{"compound": "Al₀.₅₁Si₀.₄₉O₀.₆₉₈N₀.₆₉₈ glass", "method": "ML-r2SCAN+rVV10", "remark": "a learned potential made the glass", "Young's modulus [GPa]": 184}
{"compound": "45.1MgO–39.3ZnO–8.7Ga₂O₃–6.9In₂O₃ glass (mol%)", "method": "ML-r2SCAN+rVV10", "remark": "a learned potential made the glass", "Young's modulus [GPa]": 108}
{"compound": "amorphous Al91B9 oxynitride with 18% N", "method": "ML-r2SCAN+rVV10", "remark": "a learned potential made the glass", "Young's modulus [GPa]": 168}
{"compound": "amorphous In51Sb32Sn17 oxide", "method": "ML-r2SCAN+rVV10", "remark": "a learned potential made the glass", "Young's modulus [GPa]": 108}
{"compound": "amorphous In42Sb32W13Ga13 oxide", "method": "ML-r2SCAN+rVV10", "remark": "a learned potential made the glass", "Young's modulus [GPa]": 94}
{"compound": "amorphous B49Hf46Se5 oxide", "method": "ML-r2SCAN+rVV10", "remark": "a learned potential made the glass", "Young's modulus [GPa]": 87}
{"compound": "Ge₅₈Se₄₂ glass", "method": "ML-r2SCAN+rVV10", "remark": "a learned potential made the glass", "Young's modulus [GPa]": 39.5}
{"compound": "20.9La₂O₃–40.5HfO₂–14.2Al₂O₃–24.3SiO₂ glass (mol%)", "method": "ML-r2SCAN+rVV10", "remark": "a learned potential made the glass", "Young's modulus [GPa]": 101}
{"compound": "amorphous Hf54Na46 oxide", "method": "ML-r2SCAN+rVV10", "remark": "a learned potential made the glass", "Young's modulus [GPa]": 87}
{"compound": "Ag₂₆Te₃₆S₃₈ glass", "method": "ML-r2SCAN+rVV10", "remark": "a learned potential made the glass", "Young's modulus [GPa]": 29.6}
{"compound": "amorphous W94Al6 oxide", "method": "ML-r2SCAN+rVV10", "remark": "a learned potential made the glass", "Young's modulus [GPa]": 38.3}
{"compound": "glassy As₃₂Zr₁₄Ti₅₄", "method": "ML-r2SCAN+rVV10", "remark": "a learned potential made the glass", "Young's modulus [GPa]": 125}